Estimates for ideal, clean interfaces

When TiAlN2(110) (P4/mmm) [rock salt (100)] on top of ZrTe2(0001) (P-3m1) is calculated with ML-r2SCAN+rVV10, the interfacial work of separation is 0.8 J/m^2.
When P6222 NbGe2(0001) on P63/mmc MoSe2(0001) is calculated with ML-r2SCAN+rVV10 (remark: this method failed a lab check: work of separation), the interfacial work of separation is 0.7 J/m^2.
When CuAl(10-1) (C2/m) on top of LaZn5(0001) (P6/mmm) is calculated with ML-r2SCAN+rVV10, the interfacial work of separation is 2.6 J/m^2.
We ran ML-r2SCAN+rVV10 on Pbca PdSe2(001) on Pna21 CdP2(100) and found that its interfacial work of separation is 0.5 J/m^2.
We ran ML-r2SCAN+rVV10 on a Ca(111) coating on NaCl(110) (remark: this method failed a lab check: a work of adhesion's change between two substrates) and found that its interfacial work of separation is 0.5 J/m^2.
We ran ML-r2SCAN+rVV10 on Ca3SiO(001) (Pnma) on top of MgBr2(0001) (P-3m1) and found that its interfacial work of separation is 0.4 J/m^2.
When Ni3C(01-12) (R-3c) on top of AlAs(110) (F-43m) is calculated with ML-r2SCAN+rVV10 (remark: this method failed a lab check: work of separation), the interfacial work of separation is 2.7 J/m^2.
We ran ML-r2SCAN+rVV10 on ZnO(11-20) (P6_3mc) on top of BaSb2O6(10-12) (P-31m) and found that its interfacial work of separation is 1.3 J/m^2.
We ran ML-r2SCAN+rVV10 on Pm-3n Nb3Au(100) on Fm-3m LuN(100) (remark: this method failed a lab check: work of separation) and found that its interfacial work of separation is 2.2 J/m^2.
We ran ML-r2SCAN+rVV10 on NbGa3(001) (I4/mmm) on top of ZrO2(110) (Fm-3m) (remark: this method failed a lab check: work of separation) and found that its interfacial work of separation is 1.5 J/m^2.
When RuO2(100) (P4_2/mnm) on top of RbLuS2(10-14) (R-3m) is calculated with ML-r2SCAN+rVV10 (remark: this method failed a lab check: work of separation), the interfacial work of separation is 1.2 J/m^2.
We ran ML-r2SCAN+rVV10 on VB2(10-12) (P6/mmm) on top of V2AlC(0001) (P6_3/mmc) and found that its interfacial work of separation is 4.8 J/m^2.
We ran ML-r2SCAN+rVV10 on Fm-3m Cu(100) on P63/mmc CuAlO2(10-10) (remark: this method failed a lab check: work of separation) and found that its interfacial work of separation is 1.1 J/m^2.
When Y2BiO2(103) (I4/mmm) on top of BaMg2As2(0001) (P-3m1) is calculated with ML-r2SCAN+rVV10 (remark: this method failed a lab check: work of separation), the interfacial work of separation is 1 J/m^2.
We ran ML-r2SCAN+rVV10 on Pnma Ca2Ge(011) on I4/mmm CsAuCl3(112) and found that its interfacial work of separation is 1.6 J/m^2.
We ran ML-r2SCAN+rVV10 on HoRh(111) (Pm-3m) on top of NbIr3(111) (Pm-3m) and found that its interfacial work of separation is 4 J/m^2.
When Pm-3m ThRh3(111) on I41/amd TbPO4(110) is calculated with ML-r2SCAN+rVV10 (remark: this method failed a lab check: work of separation), the interfacial work of separation is 1.5 J/m^2.
When NbRh3(100) (Pm-3m) on top of Ba3As2O8(01-12) (R-3m) is calculated with ML-r2SCAN+rVV10 (remark: this method failed a lab check: work of separation), the interfacial work of separation is 1.1 J/m^2.
We ran ML-r2SCAN+rVV10 on W(110) (Pm-3n) on top of K2SnCl6(110) (Fm-3m) (remark: this method failed a lab check: work of separation) and found that its interfacial work of separation is 1.5 J/m^2.
We ran ML-r2SCAN+rVV10 on IrGe(011) (Pnma) on top of MgAu(100) (Pm-3m) and found that its interfacial work of separation is 2.5 J/m^2.
We ran ML-r2SCAN+rVV10 on Pd3Te2(010) (Cmcm) on top of TbHg(110) (Pm-3m) and found that its interfacial work of separation is 2.5 J/m^2.
We ran ML-r2SCAN+rVV10 on Ag(111) (Fm-3m) on top of RuAs2(010) (Pnnm) (remark: this method failed a lab check: work of separation) and found that its interfacial work of separation is 1.6 J/m^2.
When Zr2InN(0001) (P6_3/mmc) on top of CuInSe2(101) (I-42d) is calculated with ML-r2SCAN+rVV10 (remark: this method failed a lab check: work of separation), the interfacial work of separation is 3 J/m^2.
When MgH2(100) (P4_2/mnm) on top of MgTe(10-10) (P6_3mc) is calculated with ML-r2SCAN+rVV10, the interfacial work of separation is 0.4 J/m^2.